Machine-learning estimates, not calculations

We ran ML-estimated hybrid DFT (HSE06) on Ag incorporated on the Hf sublattice complexed with Zr incorporated on the Hf sublattice in o-HfO2 (Pca21) and found that its pair binding energy for E_F at the CBM (positive if bound) is -0.32 eV.
When B on Si's site next to Ga on C's site in 4H-SiC (P63mc) is calculated with ML-hybrid DFT (HSE06), the pair binding energy for B(Si) (q = 0) + Ga(C) (q = +1) → (B(Si)–Ga(C)) (q = +1) (positive if bound) is 2.49 eV.
We ran surrogate hybrid DFT (HSE06) on N incorporated on the O sublattice complexed with Na incorporated on the Si sublattice in quartz (SiO2) (P3221) and found that its pair binding energy for N(O) (q = 0) + Na(Si) (q = +1) → (N(O)–Na(Si)) (q = +1) (positive if bound) is 3.99 eV.
When Re incorporated on the Ga sublattice complexed with a Ga vacancy defect in hexagonal GaN is calculated with ML-estimated hybrid DFT (HSE06), the pair binding energy for E_F at midgap (positive if bound) is 2.79 eV.
We ran ML-estimated hybrid DFT (HSE06) on Se incorporated on the O sublattice complexed with W incorporated on the Al sublattice in corundum (Al2O3) and found that its pair binding energy for Se(O) (q = 0) + W(Al) (q = +2) → (Se(O)–W(Al)) (q = +2) (positive if bound) is 0.63 eV.
We ran ML-predicted hybrid DFT (HSE06) on Na incorporated on the Zr sublattice complexed with a Mn interstitial defect in monoclinic ZrO2 (P21/c) and found that its pair binding energy for Na(Zr) (q = -3) + Mn(i) (q = 0) → (Na(Zr)–Mn(i)) (q = -3) (positive if bound) is 0.51 eV.